the In0.9375Al0.0625As0.625P0.375/GaSb heterojunction on GaSb(001) was studied in ML-HSE06 + spin-orbit coupling (remark: this method failed a lab check), where its electron barrier from the first layer into the second equals 0.64 eV.

the SrTiO3 (100) (Pm-3m)/InGaAs2 (112) (P-4m2) [zincblende (110)] interface, lattice match 4 was studied in ML-r2SCAN+rVV10 (remark: this method failed a lab check), where its work of separation equals 0.62 J/m².

I4/mcm SrS2(001) on P42/nmc HfO2(100) was studied in ML-r2SCAN+rVV10 (remark: this method failed a lab check), where its work of separation equals 0.75 J/m².

amorphous Ge23Ga7Se70 was studied in ML-r2SCAN+rVV10 (remark: a learned potential made the glass), where its density equals 4.22 g/cm³.

fcc Re (210) was studied in ML-r2SCAN, where its surface energy equals 3.35 J/m2.

Within ML-r2SCAN, the (110) surface of Hf4MgP4 (space group I4/m) is found to have an adsorption energy of NH3 by r2SCAN of -1.03 eV.

Rb2HgO2 (101) (I4/mmm) on SrTiO3 (110) (Pm-3m) was studied in ML-r2SCAN+rVV10 with HSE06 band edges, where its valence offset (film less substrate) equals 1.30 eV.

Ni (001) in contact with CoSi (110) (FeSi structure) was studied in ML-r2SCAN+rVV10 (remark: this method failed a lab check), where its work of separation equals 4.14 J/m².

Gd4Y2Ge3O15 (space group P1) was studied in ML-r2SCAN, where its mean electron effective mass equals 0.54 m_e.

Co5As2Te2 (space group P42/m) was studied in ML-r2SCAN, where its formation energy equals -0.03 eV/atom.

the NbBO4 (110) (I41/amd)/BaNiO3 (10-10) (P63/mmc) interface was studied in ML-r2SCAN+rVV10 (remark: this method failed a lab check), where its work of separation equals 0.54 J/m².

Within ML-r2SCAN with hybrid band edges, a-B0.8Ta0.2S1.7 on an InP substrate (remark: a learned potential made the glass; this method failed a lab check) is found to have an electron barrier of 2.11 eV.